These calculated values have been blurred a little, so none is exact

With approximate HSE06, we obtain for N on O's site next to interstitial H in α-quartz GeO2 [P3121] a transition level below conduction band (+2/+1) of 5.22 eV.